At the ML-r2SCAN with HSE06 band edges level, Ge(110) with a VB2 overlayer (remark: this method failed a lab check) shows a barrier height ΦBn of 0.51 eV.
According to ML-HSE06 with spin–orbit coupling, In0.75Ga0.25As/Al0.25Ga0.75As0.0625Sb0.9375 on AlAs0.25Sb0.75(001) (remark: this method failed a lab check) has a conduction band step from In0.75Ga0.25As to Al0.25Ga0.75As0.0625Sb0.9375 of 1.07 eV.
At the ML-r²SCAN level, double perovskite Sr2VMoO6 shows an electrical resistivity at 300 K of 28.1 μΩ cm.
According to ML-r²SCAN, Ba11Zr9WC2O36 in Cm has an ion-clamped dielectric constant of 4.30.
At the ML-r²SCAN level, HfInSn2Pt9 in Pmn21 shows a predicted band gap of 0.00 eV.
According to ML-r²SCAN, SrCaMgSi2O7 in P-1 has a me* of 0.47 m_e.
According to ML-r²SCAN, a ScP5(100) slab in P21/m (from the bulk band edges) has an E_vac − E_VBM of 5.12 eV.
At the ML-r2SCAN+rVV10 level, P63/mmc MnBi(10-11) on P-6m2 GaSe(0001) (remark: this method failed a lab check) shows an interface separation energy of 0.50 J/m2.
According to ML-r2SCAN+rVV10, C6H5FSb2O in P21/c has a hole effective mass of 1.84 m_e.
According to ML-r²SCAN, W-doped Al at 400 K has a Gibbs energy of GB segregation of -0.37 eV.
According to ML-HSE06, RbAl(WO4)2 in P-3m1 has a predicted band gap of 6.35 eV.
At the ML-r²SCAN level, non-crystalline Ga18Si11Ge5Se66 (remark: a learned potential made the glass) shows a static k value of 9.0.
At the ML-r2SCAN+rVV10 level, amorphous Zr75Mg16Ti9 oxide (remark: a learned potential made the glass) shows a mass per unit volume of 5.10 g cm⁻³.
According to ML-r²SCAN, the (20-23) surface of UCrN2 in P63/mmc has a vacuum work function of 3.15 eV.
According to an ML model of a learned potential, non-crystalline Si44Se56 has a density (d) of 3.11 g cm⁻³.
According to ML-r²SCAN, BaSrZnGa in F-43m has a Drude plasma energy ħΩ_p of 4.34 eV.
According to ML-r²SCAN, a ScMo4Re2Se8(221) slab in P-1 has an E_vac − E_VBM of 5.07 eV.
At the ML-r2SCAN+rVV10 with HSE06 band edges level, a Cl-for-Se substitution in TeSe5 in C2 (in the growth environment that most promotes this defect) (remark: further charges may be stable) shows an E_form (EF at midgap) of 1.32 eV.
At the ML-r2SCAN+rVV10 level, non-crystalline 61.1HfO2-27.8SiO2-11.1La2O3 (mol%) (remark: a learned potential made the glass) shows a mass per unit volume of 7.02 g cm⁻³.
At the ML-r²SCAN level, a film of crystalline W3PtC4 on ZrO2 (remark: a learned potential made the glass; this method failed a lab check) shows an effective work function of 4.29 eV.
According to ML-HSE06 with spin–orbit coupling, the interface of Sn0.03125Si0.96875 with In0.3125Al0.5Ga0.1875P grown on ZnSe0.9375Te0.0625(110) (remark: this method failed a lab check) has a valence band step from In0.3125Al0.5Ga0.1875P to Si0.96875Sn0.03125 of 0.65 eV.
According to ML-r²SCAN, an ordered GeTe0.5S0.5(10-2) slab in P21/m has a specific surface energy of 0.13 J/m2.
According to ML-r²SCAN, non-crystalline 67SnO2-24HfO2-9WO3 (mol%) (remark: a learned potential made the glass) has a static k value of 15.4.
According to ML-r2SCAN+U and PBEsol+U, CaSnSe2 in Cmcm has a total (electronic + ionic) dielectric constant of 59.7.
According to ML-r2SCAN+rVV10, KNaO in P4/nmm has a hole effective mass of 4.0 m_e.
According to ML-r²SCAN, an IrTa8MoGa2(100) slab in Cmmm has a vacuum work function of 4.52 eV.
At the ML-r2SCAN+rVV10 level, the Cr(110)–Bi2O3(−101) interface (remark: this method failed a lab check) shows a work of interfacial separation per unit area of 2.20 J/m2.
At the ML-r2SCAN+rVV10 level, the Cu(001)–SnO2-terminated BaSnO3(001) interface (remark: this method failed a lab check) shows a work of interfacial separation per unit area of 1.68 J/m2.
According to ML-r2SCANh, ordered Mg1.5Cd1.5H4O in I-42d has a total (electronic + ionic) dielectric constant of 7.6.
According to ML-r²SCAN, Ge in Pd at 850 K has a Gibbs energy of GB segregation of -0.58 eV.
At the ML-r2SCAN+D3 level, non-crystalline As36Ge64 (remark: a learned potential made the glass) shows a formation energy per atom of -0.07 eV per atom.
According to ML-r²SCAN, La11AgAl6P60 in P4/mmm has a modulus of rigidity (G) of 32.5 GPa.